Estimated by a model fitted to DFT

We ran ML-r²SCAN+rVV10 on NiAl (111) on SiO₂ (001) (P4₁2₁2) (remark: this method failed a lab check: work of separation) and found that its work per unit area to separate the interface into two free surfaces is 2.24 J/m2.
We ran ML-r²SCAN+rVV10 on TaO₂ (101) on ZnF₂ (110) (remark: this method failed a lab check: work of separation) and found that its work per unit area to separate the interface into two free surfaces is 1.63 J/m2.
When Tm (101̄1) on Cu₁₅Si₄ (110) is calculated with ML-r²SCAN+rVV10, the work per unit area to separate the interface into two free surfaces is 3.34 J/m2.
We ran ML-r²SCAN+rVV10 on a Zr (0001)/CeO₂ (110) stack (remark: this method failed a lab check: a work of adhesion's change between two substrates) and found that its reversible work per unit area to separate the interface into two free surfaces is 3.64 J/m2.
We ran ML-r²SCAN+rVV10 on hexagonal NbN (101̄1) on SrTiO₃ (100) (remark: this method failed a lab check: work of separation) and found that its work per unit area to separate the interface into two free surfaces is 3.17 J/m2.
When TaP (101) on Au (110) is calculated with ML-r²SCAN+rVV10, the work per unit area to separate the interface into two free surfaces is 2.68 J/m2.
When ZrC (100) on TiN (100) is calculated with ML-r²SCAN+rVV10, the work per unit area to separate the interface into two free surfaces is 1.44 J/m2.
When CoGe₂ (110) on NbRu (110) is calculated with ML-r²SCAN+rVV10, the work per unit area to separate the interface into two free surfaces is 4.07 J/m2.
We ran ML-r²SCAN+rVV10 on K (100) on Bi₂Te₂Se (0001) (remark: this method failed a lab check: work of separation) and found that its work per unit area to separate the interface into two free surfaces is 0.63 J/m2.
When CaAg (001) on TaN (101̄0) (P6̄2m) is calculated with ML-r²SCAN+rVV10, the work per unit area to separate the interface into two free surfaces is 2.65 J/m2.
We ran ML-r²SCAN+rVV10 on P42/mnm Ti2N(110) on P63/mmc YSF(0001) (remark: this method failed a lab check: work of separation) and found that its work per unit area to separate the interface into two free surfaces is 1.64 J/m2.
When V₃S (110) on cubic TaN (100) is calculated with ML-r²SCAN+rVV10, the work per unit area to separate the interface into two free surfaces is 3.71 J/m2.